These calculated values have been blurred a little, so none is exact.

The electron barrier from the first layer into the second obtained with approximate HSE06 with spin–orbit coupling for a Zn0.5625Cd0.4375Se0.375Te0.625/indium arsenide heterostructure on a (110) InAs substrate (remark: this method failed a lab check: barrier for electrons) is -0.7 eV.
Here the binding energy (positive if they attract) (between neutral defects) for a complex of arsenic incorporated on the tellurium sublattice and arsenic incorporated on the tellurium sublattice in zinc-blende cadmium(II) telluride (remark: the host may rearrange around As_Te–As_Te(0)) is given by approximate HSE06 hybrid DFT as about 0.09 eV.
The value we adopt for the approximate HSE06 hybrid DFT partition energy (inside AlN less inside GaN) of C_N at the AlN/GaN(0001) interface (areal density 2.85 × 10¹⁴ cm⁻²) is about 0.89 eV.
We consider C substituting for Si at the interface between GaP and the Si(001) substrate (areal density 1.69 × 10¹⁴ cm⁻²), for which the approximate r2SCAN meta-GGA shift of the band offsets (GaP less Si) is 0.0 eV.
Note that the approximate dielectric-dependent hybrid with spin–orbit coupling electron barrier from the first layer into the second for a β-Al0.25In0.25Ga1.5O3/β-Al0.5Ga1.5O3 heterostructure on a (−201) β-Al0.5Ga1.5O3 substrate is 0.2 eV.
Q: What is the approximate r2SCAN meta-GGA lowest energy found relative to the nearest pair (charge 0, 3.61 Å apart) for a complex of magnesium incorporated on the zirconium sublattice and an oxygen vacancy defect in monoclinic zirconium(IV) oxide (P21/c, monoclinic)? A: about 0.8 eV.
For a system consisting of the platinum–vacancy pair moving on the rhodium sublattice in fcc elemental rhodium (Fm-3m, cubic), the approximate r2SCAN meta-GGA migration barrier (in all three dimensions) is about 1.90 eV.
With exchange and correlation described by approximate r2SCAN+rVV10 with HSE06 band edges, the conduction offset (film less substrate) for P-3m1 MgBe2N2(0001) on P3121 BaZnO2(0001) is about 2.51 eV.
Our approximate r2SCAN meta-GGA estimate of the transition level above valence band (+6/+5) for a complex of nitrogen incorporated on the oxygen sublattice and niobium incorporated on the zirconium sublattice in monoclinic zirconium(IV) oxide (remark: N_O–Nb_Zr(+6) may not be converged; N_O–Nb_Zr(+5) may not be converged) is 0.2 eV.
Approximate PBE0 | a complex of chlorine incorporated on the oxygen sublattice and nitrogen incorporated on the oxygen sublattice in wurtzite zinc monoxide (P63mc, hexagonal) | transition level above valence band (+1/0) | 1.3 eV
